Estimates from a network trained on simulations for materials that may not exist:

Formula & Theory & Remark & Result \\
\hline
SrF$_2$(111)/BaGeF$_6$(01-12), coincidence cell 2 & ML-r2SCAN+rVV10 with HSE06 band edges & - & valence band offset (SrF$_2$ relative to BaGeF$_6$) 0.87 eV \\
interface of β-Al$_{0.75}$Ga$_{1.25}$O$_3$ with β-Al$_{1.5}$Ga$_{0.5}$O$_3$, (−201) orientation, at the in-plane lattice constant of β-Al$_{1.5}$In$_{0.25}$Ga$_{0.25}$O$_3$ & an ML model of a dielectric-dependent hybrid with spin–orbit coupling & this method failed a lab check & valence band offset (β-Al$_{0.75}$Ga$_{1.25}$O$_3$ relative to β-Al$_{1.5}$Ga$_{0.5}$O$_3$) 0.26 eV \\